These calculated values have been blurred a little, so none is exact.

Next is nitrogen substituted for arsenic at the interface of Al0.25Ga0.75As grown on GaAs(001) (sheet concentration of 1.56×10¹⁴ atoms/cm²), where approximate DFT (r2SCAN) puts the dopant energy at the interface relative to that in bulk GaAs at -0.3 eV.
The value we adopt for the approximate hybrid DFT (HSE06) interfacial segregation energy (Si bulk reference) of Li as an interstitial at the interface of Si0.75Ge0.25 on Si(110) (1.19×10¹⁴ per cm²) (remark: the alloy is an ordered stand-in) is -0.1 eV.
Approximate hybrid DFT (HSE06) interfacial segregation energy (Ge bulk reference) for an interstitial F atom at the Si0.5Ge0.5-on-Ge(001) interface (sheet concentration of 1.55×10¹⁴ atoms/cm²) (remark: the alloy is an ordered stand-in): about -0.32 eV.
In the case of a substitutional Fe impurity (Al or Ga site) at the Al0.25Ga0.75As/GaAs(001) interface (sheet concentration of 1.56×10¹⁴ atoms/cm²), the dopant energy at the interface relative to that in bulk GaAs from approximate hybrid DFT (HSE06) is 0.02 eV.
